Estimates, from a fitted model

ML-estimated band gap E_g [eV]
Ba3As5S10, 2.48
Li2VI3O11, 2.56
Y0.99LuBi0.01V2O8, 3.62
La2VZnO6, 1.06
Nd3Mg0.5Ge0.1Si0.9S7, 2.69
Cs2DyCu3Se4, 1.79
ZrTl2.4Rb1.6Se4, 1.64
KCl0.75I0.25, 7.08
Na3SrMnN3, 0.92
Cs2SrCr2O8, 2.76
Mg2O6WZr, 2.04
Ta2AgAsS10, 1.72
Cr0.25Fe0.75Cl3, 1.95
Ge0.19Sn0.81S, 1.28
GdZn3P3, 0.71
Cu1.98Ag0.02NiSnSe4, 1.05
Sr2NiSO6, 4.07
Gd2GaFeO6, 2.56
Sn0.2Pb0.8Cl2, 4.00
Ba3GeP2Se8, 1.85
Li2Sc2GeS6, 2.63
GaH7C2SO8 (P-1), 5.22
SrSeS2, 2.07
SrAl2Cd3Ga6Se16, 2.60
TbGaO3, 5.03
SrV0.8Mo0.2O3, 0.69
CsYHgPdSe4, 1.43
Dy2Nb2O7, 2.00
CsYSe3O8, 4.59
Cu0.8Ca0.2SiH2O4, 3.65
GaAs0.85Sb0.15, 1.03
KSbP1.3As0.7S6, 2.50